Output of a DFT surrogate for possibly hypothetical materials

We ran ML-DFT (r2SCAN) on Sc3CoC4 in contact with InP (001) and found that its interfacial energy σ is -0.4 J m⁻².

When VCoSi in contact with AlP (110) is calculated with ML-DFT (r2SCAN), the interfacial energy σ is 1.8 J m⁻².

We ran ML-DFT (r2SCAN) on Mo2N in contact with ZnO (0001) and found that its interfacial energy σ is 0.2 J m⁻².

We ran ML-DFT (r2SCAN) on ScRu in contact with InAlAs2 (001) and found that its interfacial energy σ is -0.4 J m⁻².

When ErPt2 in contact with BAs (001) is calculated with ML-DFT (r2SCAN), the interfacial energy σ is 0.6 J m⁻².

We ran ML-DFT (r2SCAN) on Ni2P in contact with AlP (001) and found that its interfacial energy σ is 1.0 J m⁻².

When HfNi2Si2 in contact with GaAs (001) is calculated with ML-DFT (r2SCAN), the interfacial energy σ is 1.1 J m⁻².

When PdSi on BeTe(110) is calculated with ML-DFT (r2SCAN), the interfacial energy σ is 1.0 J m⁻².

We ran ML-DFT (r2SCAN) on Zr5Pb3 in contact with GaN (10-10) and found that its interfacial energy σ is 0.0 J m⁻².

We ran ML-DFT (r2SCAN) on Ni3Si in contact with H-terminated diamond (111) and found that its interfacial energy σ is 1.0 J m⁻².

We ran ML-DFT (r2SCAN) on Zr on InAlP2(110) and found that its interfacial energy σ is -1.8 J m⁻².

When PtBi in contact with Si (111) is calculated with ML-DFT (r2SCAN), the interfacial energy σ is -0.3 J m⁻².

We ran ML-DFT (r2SCAN) on RuAl in contact with CdTe (001) and found that its interfacial energy σ is 1.0 J m⁻².

When Er5Si3 in contact with InGaP2 (001) is calculated with ML-DFT (r2SCAN), the interfacial energy σ is -1.2 J m⁻².

When ErAu on Cd2SeTe(001) is calculated with ML-DFT (r2SCAN), the interfacial energy σ is -0.8 J m⁻².

When YIr in contact with AlP (110) is calculated with ML-DFT (r2SCAN), the interfacial energy σ is 0.1 J m⁻².